However they are worded, all statements below give machine-learned estimates of the named method's results, not calculations or measurements. Some random noise has been added.

Within estimated r2SCAN, the segregation energy per atom (most stable interface position minus a position inside the semiconductor) for the NbB (relaxed from COD 1511254)/Si(100) interface with substitutional aluminum (remark: an idealized interface) comes to -1.0 eV.
For reference, the estimated r2SCAN segregation energy (minimum dopant energy over interface sites minus its energy within the semiconductor) for interstitial zinc at the interface between Lu and Si(100) (remark: an idealized interface) is -2.8 eV.
In the estimated HSE06 description of interstitial oxygen trapped by a dopant-vacancy complex of composition N3V in diamond cubic Si (Fd-3m), the interstitial binding energy (relative to the existing neutral cluster and a distant neutral interstitial, positive if bound) is about 0.9 eV.
Here the interface segregation energy (lowest-energy interface site minus semiconductor bulk site) for Sn on Si(111) with an extra platinum atom between lattice sites at the interface (remark: an idealized interface) is given by estimated r2SCAN as -2.1 eV.
Within estimated r2SCAN+rVV10, the relaxed work of adhesion for the Rh(001)/orthorhombic perovskite-type LaScO<sub>3</sub>(100) interface with 1.2e15 atoms/cm² of sulfur (remark: this method failed a lab check: a work of adhesion's change between two substrates) comes to 0.6 J/m².
The binding energy (positive if they attract) (between neutral defects) for the Cd–Ta complex (Cd(Si)–Ta(Si)) in zincblende SiGe (ordered alloy phase), according to estimated HSE06, is 1.6 eV.
For substitutional boron at an interface site in the CoSi<sub>2</sub>/Si(111) stack (remark: an idealized interface), the dopant segregation energy (positive if the dopant prefers the semiconductor interior to every interface site) at the estimated r2SCAN level of theory is 0.52 eV.
